a-Al2O3–Os3Lu interface by ML-r2SCAN (remark: a learned potential made the glass; this method failed a lab check) => effective work function 3.74 eV
Th2Zn2CdAs2N8 in P2/m, temperature: 300 by ML-r²SCAN+rVV10 => mean lattice thermal conductivity with one isotope of each element at 300 K by the Boltzmann equation in r2SCAN 4.0 W/(m K)
P-3m1 La2O3(0001) on P42/mnm TiO2(110) by ML-r²SCAN+rVV10 (remark: this method failed a lab check) => work of separation 1.14 J/m²
Sc2Ti3C4 in C2/m, (1 0 0) surface by ML-BEEF-vdW, on RPBE's structures => adsorption energy of Cl by BEEF-vdW -2.96 eV
CsBeSbO4 in Pna21 by ML-r2SCAN => static dielectric constant 7.5
Tl3GaHg4Cl16 in I-4m2 by ML-HSE06 => predicted band gap 3.18 eV
HfCrGe in I4/mmm by ML-r2SCAN => plasma frequency 3.21 eV
I4/mmm PbF4(001) on Fm-3m CaO(100) by ML-r²SCAN+rVV10 (remark: this method failed a lab check) => work of separation 0.98 J/m²